A fitted model's guesses for possibly hypothetical materials:

Within ML-DFT (r2SCAN), the ordered CaAs0.5P0.5(0001) surface [P-6m2] is found to have a valence band maximum below the vacuum level of 2.14 eV.
Si as a dilute alloying solute in Zr [P6/mmm] was studied in ML-DFT (r2SCAN), where its impurity solution energy relative to its pure element equals -0.95 eV.
SrAlTe5PdPt [P1] was studied in ML-DFT (r2SCAN), where its shear modulus μ equals 15.7 GPa.
In0.75Ga0.25As0.5P0.5/In0.375Al0.625As0.125Sb0.875 on InP(110) was studied in ML-HSE06 + SOC (remark: this method failed a lab check), where its barrier height for holes going from In0.75Ga0.25As0.5P0.5 to In0.375Al0.625As0.125Sb0.875 equals -0.88 eV.
the Dy7Bi17WCl7O35(112) surface [P4/mmm] (from the bulk band edges) was studied in ML-hybrid DFT (HSE06) (remark: 4f levels left out), where its valence band maximum below the vacuum level equals 4.23 eV.
ScAgSn [Ima2] was studied in ML-r²SCAN+rVV10, where its estimated band gap equals 0.00 eV.
ScTa4Nb2Zn [Pmmm] was studied in ML-DFT (r2SCAN), where its E_form equals 0.04 eV per atom.
BaSrZnSeO6 [Pmn21] was studied in ML-r²SCAN+rVV10, where its incompressibility equals 134 GPa.